Approximate values from a learned model for materials that may not exist:

ML-r²SCAN+U+rVV10 predicts that Rb6Mn3Cl14 [P3] has a mh* of 20.4 m_e.
ML-r2SCAN meta-GGA gives orthorhombic Al3SiCN3 [Cmc21] a mh* of 1.36 m_e.
ML-r2SCAN meta-GGA predicts that triclinic barium gold gallium sulfide (BaAu3GaS4) [P-1] has a mh* of 0.70 m_e.
ML-r²SCAN+rVV10 gives monoclinic Ru3Tl3ScBr15Cl3 [C2/c] a mh* of 5.5 m_e.
ML-r²SCAN+rVV10, averaged at 300 K predicts that Li2BeSiO4 [Pc] has a ⟨mh*⟩ of 4.1 m_e.
ML-r2SCAN meta-GGA gives Y2SiB2O8 [Pbcn] a mh* of 6.8 m_e.
ML-r2SCAN meta-GGA gives tetragonal AgClF4 [I4/mcm] a mh* of 4.8 m_e.
ML-r2SCAN meta-GGA gives rhombohedral RbBe2BO3F2 [R32] a mh* of 3.5 m_e.
ML-r²SCAN+U predicts that triclinic barium mercury magnesium fluoride (BaHgMgF6) [P1] has a mh* of 10.4 m_e.
ML-r2SCAN meta-GGA gives LuZnAsO [P4/nmm] a mh* of 0.38 m_e.
ML-r2SCAN meta-GGA gives RbAl(SO4)2 [C2/m] a mh* of 3.4 m_e.
ML-r2SCAN meta-GGA gives trigonal IrRuMgSr3O9 [P-3m1] a mh* of 3.5 m_e.
ML-r²SCAN+rVV10 gives C10H6Cu3N16O4 [P21/c] a mh* of 9.9 m_e.
ML-r²SCAN+rVV10 predicts that orthorhombic BSCl [Pnma] has a mh* of 1.64 m_e.
ML-r2SCAN meta-GGA predicts that orthorhombic AlZnPS [Pmn21] has a mh* of 0.61 m_e.
ML-r²SCAN+rVV10 predicts that tetragonal Ga2HgSiAs4 [I-42m] has a mh* of 0.35 m_e.
ML-r²SCAN+rVV10 predicts that monoclinic C11H16BrTa5O2 [Cc] has a mh* of 9.0 m_e.
ML-r2SCAN meta-GGA gives Rb4CaUSi4O14 [P-1] a mh* of 14.0 m_e.
ML-r2SCAN meta-GGA gives Sm2O3 [P-3m1] a mh* of 1.56 m_e.
ML-r2SCAN meta-GGA predicts that Fr3GaIrF10 [Cc] has a mh* of 30.2 m_e.
ML-r²SCAN+rVV10 gives tetragonal lithium zinc gallium selenide (LiZn2GaSe4) [I-42m] a mh* of 0.75 m_e.
ML-r²SCAN+U gives NiMgO3 [P-1] a mh* of 3.9 m_e.
ML-r²SCAN+rVV10 gives cubic silver mercury chloride (Ag2HgCl4) [Fd-3m] a mh* of 1.92 m_e.
ML-r²SCAN+rVV10 gives monoclinic C10H10Cl4N4Zn [C2/c] a mh* of 6.1 m_e.
ML-r2SCAN meta-GGA predicts that TePt4SeS5 [P-4m2] has a mh* of 0.84 m_e.
ML-r²SCAN+rVV10 predicts that orthorhombic yttrium indium sulfide (YInS2) [Cmcm] has a mh* of 0.263 m_e.
ML-r²SCAN+rVV10 predicts that orthorhombic KN2H5Te2O6 [P212121] has a mh* of 3.9 m_e.
ML-r²SCAN+rVV10 predicts that monoclinic Cs31H16F15 [Cm] has a mh* of 5.1 m_e.
ML-HSE06 with spin-orbit coupling where it matters, averaged at 300 K predicts that orthorhombic indium gallium chloride (InGa2Cl7) [Pna21] has an average hole effective mass (HSE06) of 6.3 m_e.
ML-r²SCAN+rVV10 predicts that O24H31BN9Tl [R3m] has a mh* of 18.8 m_e.
ML-r2SCAN meta-GGA predicts that orthorhombic Ti2BaO2N2 [Pbcn] has a mh* of 1.36 m_e.
ML-r²SCAN+U predicts that monoclinic Cr2VCF16 [C2/c] has a mh* of 30.7 m_e.